# Surrogate-model predictions for possibly hypothetical materials (not simulated directly)

Within ML-r2SCAN meta-GGA, Nb5Mo4Ir (P4/mmm) is found to have a normalized volume derivative of the magnetic moment, (V/M)(dM/dV) of 6.33.
tetragonal RuZnSn (I4/mmm) was studied in ML-r2SCAN meta-GGA, where its normalized volume derivative of the magnetic moment, (V/M)(dM/dV) equals 4.41.
monoclinic ZnFeCoNi8 (C2/m) was studied in ML-r2SCAN meta-GGA, where its normalized volume derivative of the magnetic moment, (V/M)(dM/dV) equals 0.59.
TiCr6Bi4 (P-6m2) was studied in ML-r2SCAN meta-GGA, where its normalized volume derivative of the magnetic moment, (V/M)(dM/dV) equals 0.69.